Within ML-DFT (r2SCAN), orthorhombic Au3Ru3CuFe9 (space group Cmce, orthorhombic) is found to have a Debye sound velocity vD of 2.61 km/s.